LaAs3O9 (Cmcm, orthorhombic)
functional: ML-DFT-r2SCAN
ε∞: 3.86

FeV3P3C4O24 (P-1, triclinic)
functional: ML-DFT-HSE06
ε∞: 3.66

RbIn3Cr2S14H6 (R-3m, rhombohedral)
functional: ML-DFT-HSE06
ε∞: 5.01

CeHf6O14 (Pmm2)
functional: ML-r2SCANh
ε∞: 4.89

AlLa3Se6 (Cmc21, orthorhombic)
functional: ML-DFT-r2SCAN
r2SCAN-calculated ε_inf: 6.25

CaAlSiO4(OH) (P212121)
functional: ML-DFT-r2SCAN
r2SCAN-calculated ε_inf: 2.97

RbAg2SbS4 (Ama2)
functional: ML-DFT-r2SCAN
r2SCAN-calculated ε_inf: 5.36

MgTa2O11P2 (C2/c, monoclinic)
functional: ML-DFT-HSE06
ε∞: 3.32

Ca3Li4Ge2N6 (C2/m, monoclinic)
functional: ML-DFT-r2SCAN
r2SCAN-calculated ε_inf: 4.94

RuAgNbF7 (P21/c, monoclinic)
functional: ML-r2SCANh
ε∞: 2.97

Sc4Sm2Se3O6 (I4/mmm, tetragonal)
functional: ML-DFT-r2SCAN
ε∞: 6.28

Ca2PCl (R-3m, rhombohedral)
functional: ML-r2SCAN and r2SCAN+rVV10
ε∞: 4.93

Ca2AlNbO6 (C2/m)
functional: ML-DFT-r2SCAN
r2SCAN-calculated ε_inf: 4.28

Lu2BaO4 (Pnma, orthorhombic)
functional: ML-DFT-r2SCAN
ε∞: 4.10

PdCo2TiLi2O8 (Pm, monoclinic)
functional: ML-DFT-r2SCAN
r2SCAN-calculated ε_inf: 7.35

HfSi2O6 (C2)
functional: ML-DFT-r2SCAN
r2SCAN-calculated ε_inf: 2.53